Predictions of a model fitted to DFT (not first-principles results).

When the AuI bilayer is calculated with ML-r²SCAN+rVV10 (remark: this method failed a lab check), the work of separation is 0.262 J/m².

When the (001) surface of KAu<sub>3</sub>Sn<sub>3</sub> intermetallic (Pmmn, no. 59) is calculated with ML-r²SCAN, the work function is 3.50 eV.

When Ca<sub>2</sub>Ge<sub>2</sub>As<sub>3</sub>P (C2, no. 5) (evaluated at temperature T = 300 K) is calculated with ML-r²SCAN, the isotopically pure lattice thermal conductivity is 0.95 W/(m K).

When interstitial Ir (Ir<sub>i</sub>) in Sb<sub>16</sub>Se<sub>21</sub>S<sub>3</sub> (P-1, no. 2) is calculated with an ML model of the study of a defect (r²SCAN+rVV10, against HSE06's band edges) (remark: further charges may be stable), the defect's formation energy in mid-gap, under the growth that favours it is 2.11 eV.